Surrogate-model predictions

Task: estimate the surrogate HSE06 result for a C atom occupying an O site paired with a Sb_Al substitution in sapphire (Al2O3).
Answer: binding energy, neutral complex from neutral partners 4.36 eV

Task: estimate the ML-predicted HSE06 result for Hf on Ga's site next to Re on Ga's site in zinc-blende GaAs.
Answer: binding energy (positive if they attract) (Hf_Ga(+1) + Re_Ga(+1) → Hf_Ga–Re_Ga(+2)) -0.12 eV

Task: estimate the ML-estimated HSE06 result for the V_Si defect paired with one S atom in place of a host N atom at nearest-neighbour distance in β-Si3N4 (remark: shallow levels aren't counted).
Answer: -2/-3 charge-state transition energy above the VBM 2.97 eV

Q: What does ML-predicted HSE06 give for the N_Si-Sb_Si complex in zinc-blende SiGe (space group F-43m) (an ordered alloy)?
A: The binding energy at E_F = the conduction band's bottom is 0.64 eV.

Task: estimate the surrogate HSE06 result for the Ag_Hf-Zn_Si complex in hafnon, HfSiO4.
Answer: binding energy (positive if they attract) (Ag_Hf(-3) + Zn_Si(-2) → Ag_Hf–Zn_Si(-5)) -1.77 eV

Task: estimate the ML-HSE06 result for the Mg_Ge-Mn_i complex in α-quartz GeO2 (space group P3121) (remark: shallow levels aren't counted).
Answer: transition level above valence band (+1/0) 2.38 eV

Q: What does ML-predicted HSE06 give for Na on Mg's site next to P on O's site in rock-salt MgO?
A: The defect-pair binding energy for Na_Mg(-1) + P_O(+3) → Na_Mg–P_O(+2) is 1.9 eV.

Task: estimate the ML-HSE06 result for the Mg_Sr-Si_Sr complex in tetragonal SrTiO3 (space group I4/mcm).
Answer: binding energy for Mg_Sr(0) + Si_Sr(0) → Mg_Sr–Si_Sr(0) 0.07 eV

Task: estimate the ML-predicted HSE06 result for a complex of substitutional Ag on the Hf sublattice and Si on the Zr site in Hf0.5Zr0.5O2 in hafnia's polar orthorhombic form, with Hf and Zr in alternate (001) planes (remark: shallow levels aren't counted).
Answer: thermodynamic charge transition level (-1/-2) from the valence band 1.69 eV

Q: What does ML-predicted HSE06 hybrid DFT give for Fe at an interstitial site next to vanadium at an interstitial site in HfO$_2$ (space group Pca2$_1$)?
A: The binding energy E$_b$ (($\mathrm{Fe_{i}}$-$\mathrm{vanadium_{i}}$)[+3] from $\mathrm{Fe_{i}}$[+1] + $\mathrm{vanadium_{i}}$[+2], positive if bound) is -0.11 eV.

Q: What does ML-predicted HSE06 give for B on the Ti sublattice next to an interstitial Cl atom in rutile TiO2 (remark: shallow levels aren't counted)?
A: The +1/0 transition level relative to the CBM (downward) is 2.74 eV.

Q: What does ML-HSE06 give for a single Be atom replacing Ga in the first coordination shell of Cu at an interstitial site in β-Ga2O3?
A: The binding energy (attraction positive) for Be_Ga(0) + Cu_i(+2) → Be_Ga–Cu_i(+2) is 1 eV.

Task: estimate the ML-predicted HSE06 result for Te substituting for Ge directly beside the Cl_Ge substitutional defect in Ge-I.
Answer: neutral binding energy 1.99 eV

Q: What does ML-HSE06 give for As on the O site next to Si at an O site in wurtzite ZnO (remark: shallow levels aren't counted)?
A: The transition level for +2/+1 relative to the VBM is 1.02 eV.

Task: estimate the ML-estimated HSE06 result for the 1NN complex of As occupying one Al site with a single C atom replacing N in wurtzite AlN.
Answer: binding energy for all-neutral constituents 3.23 eV

Q: What does ML-predicted HSE06 give for Zn on B's site next to Zr on B's site in h-BN?
A: The reaction energy gain for Zn_B(-1) + Zr_B(+1) → Zn_B–Zr_B(0) is 1.24 eV.

Q: What does ML-HSE06 give for a vacancy of La next to interstitial vanadium (V, which isn't a vacancy) in hexagonal La2O3 (space group P-3m1) (remark: shallow levels aren't counted)?
A: The transition level above valence band (0/-1) is 3.62 eV.

Task: estimate the ML-estimated HSE06 result for carbon in place of one gallium atom paired with an extra, interstitial oxygen atom in zinc-blende GaSb (remark: shallow levels aren't counted).
Answer: location of ε(+1/-1) above the valence band edge 0.6 eV

Q: What does ML-estimated r2SCAN give for vacancy-mediated Mo_C (V_C partner), q = +1 in SiC (4H)?
A: The kinetic barrier to long-range diffusion is 4.78 eV.

Q: What does ML-predicted HSE06 give for a Cd atom occupying a Ga site next to a Nb_Ga substitution in hexagonal GaN?
A: The complex binding energy for total charge +1 is 1.13 eV.

Q: What does surrogate HSE06 give for the P_C-Mn_i pair in diamond?
A: The binding energy for P_C(+1) + Mn_i(+2) → P_C–Mn_i(+3) is -1.82 eV.

Task: estimate the surrogate HSE06 result for a complex of a P_Al substitution and interstitial Be in zinc-blende AlAs.
Answer: binding energy of the complex formed via P_Al(0) + Be_i(0) → P_Al–Be_i(0) 1.02 eV

Task: estimate the estimated HSE06 result for the Ge_In substitutional defect and the C-on-In substitution side by side in bixbyite In2O3 (remark: shallow levels aren't counted).
Answer: location of ε(+3/+2) above the valence band edge 0.28 eV

Task: estimate the ML-r2SCAN result for Ag_Si with a neighbouring V_Si in CoSi2 (space group Fm-3m) (fluorite-type).
Answer: migration barrier 1.78 eV

Q: What does ML-predicted hybrid DFT (HSE06) give for a vacancy of P next to interstitial vanadium (V, which isn't a vacancy) in zinc-blende InP (space group F-43m)?
A: The binding energy E_b for neutral defects (positive means attraction) is 2.01 eV.

Q: What does estimated HSE06 give for substitutional Cl on the O site paired with one Mo atom in place of a host Zr atom at nearest-neighbour distance in monoclinic ZrO2?
A: The binding energy (positive if they attract) (Cl_O(+1) + Mo_Zr(+1) → Cl_O–Mo_Zr(+2)) is -0.04 eV.

Task: estimate the ML-estimated HSE06 result for the As_Si-Cr_i complex in silicon.
Answer: binding energy (positive if they attract) (As_Si(+1) + Cr_i(0) → As_Si–Cr_i(+1)) 0.11 eV

Q: What does ML-estimated HSE06 give for the C_S-Mn_Mo pair in molybdenite (MoS2) (space group P63/mmc) (remark: shallow levels aren't counted)?
A: The energy of the 0/-1 transition above the valence band top is 0.69 eV.

Task: estimate the ML-estimated HSE06 result for Hf replacing a Ga atom next to O in place of one Ga atom in crystalline InGaZnO4, with Ga and Zn ordered in rows (remark: shallow levels aren't counted).
Answer: +2/+1 level relative to the VBM 1.76 eV

Task: estimate the estimated HSE06 result for the K interstitial as a nearest neighbour of F occupying one O site in α-quartz SiO2 (space group P3221).
Answer: neutral binding energy 4.34 eV

Task: estimate the estimated HSE06 result for a nearest-neighbor pair of a Zn_Al substitution and Ag replacing a La atom in rhombohedral perovskite LaAlO3.
Answer: reaction energy gain for Ag_La(+1) + Zn_Al(+1) → Ag_La–Zn_Al(+2) 0.46 eV

Q: What does surrogate HSE06 give for a nearest-neighbor pair of an extra, interstitial Li atom and Y at a Ga site in cubic GaP?
A: The complex binding energy for total charge +1 is 0.13 eV.